Formula	Space group	Theory	m_e* [mₑ]
K2NiF6	P6_3mc	ML-r2SCAN meta-GGA	7.9
CaBiO3·6H2O	C2/c	ML-r²SCAN+rVV10	2.72
Na5V3F14	Cccm	ML-r²SCAN+U	48
K2Gd2HfZn3S9	Pnma	ML-r2SCAN meta-GGA	1.53
SiO(SeO3)	C2/m	ML-r²SCAN+rVV10	1.22
CdSr2O3	Cmc2_1	ML-r²SCAN, without spin-orbit coupling, over all directions	0.38
Ba2NiTeO6	I4/mmm	ML-r2SCAN meta-GGA	0.42
Sr3MoFe2O8	Amm2	ML-r²SCAN+U	2.32
Li2CO3	P31c	ML-r2SCAN meta-GGA	1.16
Nb2Zn8Co3O16	P2/m	ML-r²SCAN+U	0.61
AuSbS2	P3_121	ML-r2SCAN meta-GGA	0.46
Cs2Cd6Hg5Te11	Pmn2_1	ML-r2SCAN meta-GGA	0.116
Al2OF2	C2/m	ML-r2SCAN meta-GGA	0.77
Ga4BN5	P-4m2	ML-r2SCAN meta-GGA	0.262
NaZn2SbCl10	Pban	ML-r²SCAN+rVV10	2.47
LiRh(IO3)4	P-1	ML-r²SCAN+rVV10	2.21
C16H18OS	P-1	ML-r²SCAN+rVV10	5.8
Na6Sn2Se7	P6_3mc	ML-r²SCAN+rVV10	0.32
Cs2Bi2Ga2O7	P-3m1	ML-r2SCAN meta-GGA	0.86
K3Tl5Br8	R-3m	ML-r²SCAN+rVV10	0.47
C22H8F8	P-3m1	ML-r²SCAN+rVV10	2.47
Sn2As2O7	C2/c	ML-r2SCAN meta-GGA	1.03
RbLi2AsI6	R-3	ML-r²SCAN+rVV10	1.17
Cs2RbMnF7	Immm	ML-r2SCAN meta-GGA	9.9
Sn2Ta2O7	P4_12_12	ML-r2SCAN meta-GGA	1.65
La2Bi2Sn3O12	I4/mmm	ML-r2SCAN meta-GGA	0.44
C6H6INaO4Cl	P2_1/c	ML-r²SCAN+rVV10	6.0
NbOICl2	C2	ML-r²SCAN+rVV10	5.9
RbSbCl6	C2/c	ML-r²SCAN+rVV10	1.74
Li2PuF6	P-31m	ML-r²SCAN+U	36
Rb2SnBrCl3	I4mm	ML-r²SCAN+rVV10	0.35
MgBrCl	Pnma	ML-r²SCAN+rVV10	0.34